In place of calculations or measurements, all entries below give a machine-learned model's estimate of what the named method would yield. Some random noise has been added.

This section concerns O substituting for As immediately neighbouring W at a site normally held by B in zinc-blende BAs, whose neutral complex binding energy in surrogate HSE06 is 2.1 eV.
Surrogate HSE06 predicts the pair stabilization energy (energy saved by combining two neutral defects into a neutral complex) for the Ag-on-Al substitution in the first coordination shell of an empty Al lattice site in Al2O3 (R-3c) to be 1.18 eV.
Here the neutral-pair binding energy for the Zn_Si substitutional defect paired with one Cd atom in place of a host Si atom at nearest-neighbour distance in SiO2 is given by surrogate HSE06 as 2.12 eV.
As for the nearest-neighbour configuration of vanadium on the Al sublattice and Ni at an interstitial site in rhombohedral LaAlO3, the pair binding strength (energy by which the neutral pair lies below its separate neutral constituents) with surrogate HSE06 comes out at about 1.0 eV.
For In substituting for Al next to Nb on the Al sublattice in Al2O3 (C2/m), surrogate HSE06 gives the pair binding energy (energy of the isolated neutral defects minus that of the neutral pair) as 0.99 eV.
The defect-pair binding energy obtained with surrogate HSE06 for a defect pair in zinc-blende InP with the Ti-on-In substitution next to an extra B atom between lattice sites (remark: all defects neutral) is 1.2 eV.
Turning to zircon, ZrSiO4 with one F atom in an interstitial position sitting right next to a single Pd interstitial (remark: all defects neutral), the surrogate HSE06 pairwise binding energy amounts to 4.06 eV.
The binding energy (neutral pair relative to its separate neutral parts, positive if bound) obtained with surrogate HSE06 for Mn occupying one Ca site and one Cr atom in an interstitial position side by side in CaF2 (Fm-3m) is 4.6 eV.
For β-Ga2O3 with the C_O substitutional defect sitting right next to H at a site normally held by O, surrogate HSE06 gives the pair binding strength (energy by which the neutral pair lies below its separate neutral constituents) as about -0.2 eV.
In this work, the pair binding energy (neutral charge states, negative if unbound) for a pair of adjacent defects in ZnSe (F-43m) comprising interstitial Nb and the Sr_Zn substitutional defect at the surrogate HSE06 level is about 0.85 eV.
The surrogate HSE06 number for the binding energy (drop in energy from two distant neutral defects to one neutral pair) of a pair of adjacent defects in tetragonal SrTiO3 comprising Na at a site normally held by Sr and a single Hf interstitial is 5.3 eV.
